Learned estimates of DFT results.

1. Ba3Ca6La2YPd12 (space group P21): ML-r2SCAN meta-GGA shear modulus of elasticity 19 GPa
2. Tm2InGa2 (space group P4/mbm): ML-r2SCAN meta-GGA shear modulus of elasticity 52 GPa
3. Ag7PS6 (space group P213): ML-r²SCAN+rVV10 shear modulus of elasticity 15 GPa
4. KTh₆Ir₇Sn₂Si₉ (space group P6̄m2, hexagonal): ML-r2SCAN meta-GGA shear modulus of elasticity 38 GPa
5. V4Sn2CN (space group P-3m1): ML-r2SCAN meta-GGA shear modulus of elasticity 77 GPa
6. Cu₂Ga₄Se₅S₃ (space group P2₁, monoclinic): ML-r2SCAN meta-GGA shear modulus of elasticity 21 GPa
7. CrGa₃C₃ (space group R3m, rhombohedral): ML-GGA-PBEsol shear modulus of elasticity 67 GPa
8. Zr₅CSb₃ (space group Pnma, orthorhombic): ML-r2SCAN meta-GGA shear modulus of elasticity 55 GPa
9. Pb16SnZr12Ge3O48 (space group P1): ML-r2SCAN meta-GGA shear modulus of elasticity 53 GPa
10. Sr₂IrAs (space group Fm3̄m, cubic): ML-r²SCAN+rVV10 shear modulus of elasticity 25 GPa
11. NaSr4SiO4 (space group I-4): ML-r2SCAN meta-GGA shear modulus of elasticity 30 GPa
12. CdCo₃As₃Te (space group R3m, rhombohedral): ML-r²SCAN+rVV10 shear modulus of elasticity 34 GPa
13. CuIn2PS2 (space group I-4m2): ML-r²SCAN+rVV10 shear modulus of elasticity 28 GPa
14. Mg16Sc7InSb8N32 (space group P2/c): ML-r²SCAN+rVV10 shear modulus of elasticity 130 GPa
15. ZrGeAs (space group P4/nmm, tetragonal): ML-r2SCAN meta-GGA shear modulus of elasticity 74 GPa
16. Mg4AuIn (space group Pmmm): ML-r2SCAN meta-GGA shear modulus of elasticity 21 GPa